Crystal & Symmetry & Functional & Result \\
\hline
Pt$_{3}$ZrO$_{8}$ & P-4m2 & ML-hybrid DFT (HSE06) & energy of formation -1.21 eV/atom \\
Sr3AlIn9Fe2Sn & P6/mmm & ML-r2SCAN+rVV10 & shear modulus 25.0 GPa \\